These calculated values have been blurred a little, so none is exact

monoclinic HfO2 in P2_1/c, monoclinic, complex formed by Ti substituting for Hf and In substituting for Hf (Ti_{Hf}–In_{Hf}) by approximate HSE → binding energy of the complex for In_{Hf}^{-} + Ti_{Hf}^{2-} ⇌ (In_{Hf}–Ti_{Hf})^{3-} (> 0 is attractive) -0.36 eV